Note: every value here is a machine-learned estimate of the named method's result; none was calculated or measured. Some random noise has been added.

The surrogate HSE06 number for the binding energy (positive if they attract) (between neutral defects) of Cu on Ge's site next to interstitial Hf in diamond-cubic Ge (Fd-3m) is 2.2 eV.
Entry for a monovacancy with four B substituted in its first shell in diamond cubic Si (Fd-3m) after capturing the Al_i defect: surrogate HSE06 trap binding energy (last interstitial only, all species neutral, positive if trapped) = 5.04 eV.
The surrogate HSE06 functional places the interstitial trapping energy (energy before capture minus energy after, neutral charge states throughout) for the complex formed when a single Cl interstitial joins a cluster of four N substituted next to a vacancy in diamond-cubic germanium (Fd-3m) at 2.9 eV.
The pairing energy (neutral pair from neutral constituents, energy released on pairing) that surrogate HSE06 assigns to F on Ge's site next to Pt on Ge's site in zinc-blende SiGe (F-43m, an ordered alloy) is 1.1 eV.
The surrogate HSE06 prediction for the interstitial trapping energy of the defect in Ge made by adding the C interstitial to a cluster of three Sn substituted next to a vacancy (remark: all defects neutral) is about 4.5 eV.
Q: What is the surrogate HSE06 Eb for neutral pair from neutral constituents (positive means attraction) for In on Si's site next to Re on Si's site in diamond cubic Si (Fd-3m)? A: about 0.0 eV.
Surrogate HSE06 puts the total binding energy (fully separated minus clustered, neutral charge states throughout) for the SbSn2V cluster in diamond-cubic germanium at 2.66 eV.
The surrogate HSE06 binding energy for neutral defects (positive means attraction) for the Cr_Ge-Ruᵢ complex in α-Ge is about 2.5 eV.
For the Li_Si-Feᵢ complex in silicon-I, the binding energy (positive if they attract) (between neutral defects) at the surrogate HSE06 level of theory is 2.40 eV.
Surrogate HSE06 predicts the binding energy Eb (neutral pair from neutral constituents, positive = bound) for a Ru_i-Fe_Ge pair in diamond-cubic germanium to be about 1.4 eV.
Within surrogate HSE06, the sequential binding energy (energy with which the preformed neutral cluster holds one further neutral interstitial) for Si containing an extra Li atom between lattice sites attached to a cluster of three B substituted next to a vacancy comes to 2.25 eV.
For Zr on Ge's site next to interstitial Ni in diamond-cubic Ge (Fd-3m), surrogate HSE06 gives the pairing energy (neutral defects, positive = bound) as 2.1 eV.
For the pairing energy for neutral pair from neutral constituents (energy cost of separating the pair) of carbon at an interstitial site next to zinc replacing silicon in zincblende Si0.5Ge0.5 (F-43m, alloy in an ordered configuration), surrogate HSE06 yields 1.5 eV.
For the sodium-fluorine pair (Na<sub>Si</sub>–F<sub>Si</sub>) in Si-I, the surrogate HSE06 E<sub>bind</sub> (neutral defects, positive means attraction) is 3.6 eV.
In the case of a complex of one vacancy and one Zn on adjoining lattice sites in diamond cubic Si (Fd-3m) with the Cl interstitial attached, the sequential binding energy (energy with which the preformed neutral cluster holds one further neutral interstitial) from surrogate HSE06 is 4.1 eV.
Result for a complex of Se substituting for Ge and O substituting for Ge in zincblende Si₀.₅Ge₀.₅ (an ordered alloy), surrogate HSE06 level, pair binding energy (positive means attraction) for neutral pair from neutral constituents: about 2.3 eV.
